CaSc5Ru2 [Immm]
functional: ML-r2SCAN meta-GGA
ΔEf: -0.27 eV/atom